Q: What does ML-r2SCAN meta-GGA give for the Na2P2(10-10) surface (P63/mmc, hexagonal)?
A: The ionization energy is 2.58 eV.